Estimates, from a fitted model

Columns: ML-estimated C_44 [GPa]; ML-estimated thermal conductivity [W/(m K)]; ML-estimated Debye temperature θ_D [K]; ML-estimated highest phonon frequency [cm⁻¹]
FeTl4: 14 6.9 115 142
Ni17Se15 (P432): 39 11.1 294 240
NaCr2Ag3O8: 14 0.92 258 886
ZnCrRh2 (Fm-3m): 120 21.5 372 239
Cs2CuI2Cl2: 3.2 0.481 112 256
Cs0.03Li0.97Br: 17 1.32 244 181
TbNi2Si2Os: 90 11.4 375 420
CsK3Cr2O8: 11 1.47 255 949
V0.9975B0.0025: 31 43.0 387 261
CrRhP (Fm-3m): 90 5.8 387 407
Hf3Sb7: 39 9.1 256 188
Ca0.12Mn2.33Al1.98Si3Fe0.47Co0.1O12: 100 4.27 720 1008
EuTi0.97Nb0.03O3: 110 3.98 535 580
K2SBr6: 9 0.71 150 315
indium(III) chloride (P6_3cm): 6.4 1.69 165 320
Nb0.55Fe2.45: 90 16.5 413 338
V0.98Mn0.02: 34 35.8 396 272
Cu0.87Au0.13: 70 234 306 241
titanium(IV) nitride: 160 7.1 768 735
Cu2.9492Al0.9088Be0.1349Ir0.0071: 90 82 351 378
lead(IV) sulfide: 30 1.46 206 471
Fe0.95O0.5N0.5: 67 14.0 465 651
V0.97Cr0.03: 34 33.3 397 277
GeWO4 (I4_1/a): 100 6.0 519 835
KCl0.54Br0.46: 6.0 3.41 197 149
indium arsenate: 51 10.6 395 960
Ti1.86Ga0.14: 59 9.7 398 272
SrBr2O6 (Pa-3): 17 1.68 256 847
SiC3: 160 289 1190 1210
ErTi2: 32 11.1 258 224
CuAsGaS5: 26 2.24 284 421
Lu7Cr: 28 3.71 179 175